Surrogate-model predictions

{"formula": "baddeleyite-type HfO2", "case": "O-on-Hf antisite adjacent to Ba at the Hf position", "xc": "ML-estimated HSE06", "remark": "shallow levels aren't counted", "transition level above valence band (-5/-6) [eV]": 4.94}